Estimated by a model fitted to DFT

Compound & Method & Remark & Result \\
\hline
Sc2Te3(001)/Rb2HgO2(001) interface & ML-r2SCAN+rVV10 & - & work of separation (WoS) 0.3 J m-2 \\
As(0001)/V3Si(111) interface & ML-r2SCAN+rVV10 & - & work of separation (WoS) 3.3 J m-2 \\
Sr(111) on KCl(001) (rock salt structure) & ML-r2SCAN+rVV10 & this method failed a lab check: a work of adhesion's change between two substrates & interfacial cleavage energy 0.2 J m-2 \\
Fm-3m Cu(110) on R-3m BaNiF6(10-10) & ML-r2SCAN+rVV10 & this method failed a lab check: work of separation & work of separation (WoS) 1.4 J m-2 \\
Pnnm NiSb2(010) on P2/c ScNbO4(110) & ML-r2SCAN+rVV10 & this method failed a lab check: work of separation & work of separation (WoS) 0.5 J m-2 \\
ThRh3(111)/hexagonal Co(0001) interface & ML-r2SCAN+rVV10 & - & work of separation (WoS) 3.7 J m-2 \\
GdScO3(001)/Sr2Nb2O7(010) interface & ML-r2SCAN+rVV10 & - & work of separation (WoS) 1.5 J m-2 \\
GaF3(01-12)/K3AuO(110) interface & ML-r2SCAN+rVV10 & - & work of separation (WoS) 0.8 J m-2 \\
Fm-3m VN(100) on P63mc BeO(11-20) & ML-r2SCAN+rVV10 & this method failed a lab check: work of separation & work of separation (WoS) 0.5 J m-2 \\
BAs(111)B/NaLuS2(0001) interface & ML-r2SCAN+rVV10 & - & work of separation (WoS) 0.5 J m-2 \\
B13C2(0001)/WSe2(0001) interface & ML-r2SCAN+rVV10 & this method failed a lab check: work of separation & work of separation (WoS) 0.7 J m-2 \\
NbIr3(100)/Pt(100) interface & ML-r2SCAN+rVV10 & - & work of separation (WoS) 7.1 J m-2 \\
Co2Al9(011)/Ti5Al2C3(0001) interface & ML-r2SCAN+rVV10 & - & work of separation (WoS) 3.9 J m-2 \\
MgSc2S4(110)/Ta3N5(001) interface & ML-r2SCAN+rVV10 & - & work of separation (WoS) 1 J m-2 \\
In(110)/Ho2O2Se(01-11) interface & ML-r2SCAN+rVV10 & this method failed a lab check: work of separation & work of separation (WoS) 0.7 J m-2 \\
MgTiO3(01-12)/Si3Ge(112) [diamond structure (110)] interface & ML-r2SCAN+rVV10 & - & work of separation (WoS) 1.4 J m-2 \\